compound; symmetry; functional; effective mass of holes [mₑ]
NaLu(C2O4)2·4H2O; I41/a; ML-r²SCAN+rVV10; 8.8
GaY2SbO7; Imma; ML-r²SCAN; 1.46
nickel platinum oxide (Ni2PtO4); Imma; ML-r²SCAN; 1.99
K2Ba2(O2)3; I213; ML-r²SCAN; 8.3